Task: estimate the ML-r2SCAN+rVV10 result for K3As in P6_3cm.
Answer: C11 26 GPa

Q: What does ML-r2SCAN+U give for Zn2AgRhO6 in I4/mmm?
A: The C11 is 245 GPa.

Q: What does ML-r2SCAN meta-GGA give for Mn12Sn4Pd16Au3 in I4/mmm?
A: The C11 is 202 GPa.

Q: What does ML-r2SCAN meta-GGA give for La5Sb3 in Pnma?
A: The C11 is 88 GPa.

Q: What does ML-r2SCAN meta-GGA give for Hf2NiO in C2/c?
A: The C11 is 282 GPa.

Task: estimate the ML-r2SCAN+U result for V2NiGaO6 in R3.
Answer: C11 350 GPa

Task: estimate the ML-r2SCAN+rVV10 result for Sr3As4O12I2 in P-3.
Answer: C11 101 GPa

Q: What does ML-r2SCAN meta-GGA give for Hf3Co4Zn in R-3m?
A: The C11 is 273 GPa.

Q: What does ML-r2SCAN meta-GGA give for CoCu4In in F-43m?
A: The C11 is 190 GPa.

Q: What does ML-r2SCAN meta-GGA give for ThOs2 in P6_3/mmc?
A: The C11 is 273 GPa.

Task: estimate the ML-r2SCAN meta-GGA result for Y6AsIn2 in P-62m.
Answer: C11 102 GPa

Q: What does ML-r2SCAN meta-GGA give for Ca6SbAs2P3 in C2/m?
A: The C11 is 99 GPa.

Task: estimate the ML-r2SCAN meta-GGA result for Ra3Al2MoO9 in P-3m1.
Answer: C11 278 GPa

Q: What does ML-r2SCAN meta-GGA give for Hf4InIrBi2 in P-6m2?
A: The C11 is 165 GPa.

Q: What does ML-r2SCAN meta-GGA give for Sr2Co3Ni2Rh in C2/m?
A: The C11 is 134 GPa.

Task: estimate the ML-r2SCAN meta-GGA result for SrRhAgAs in P4/nmm.
Answer: C11 122 GPa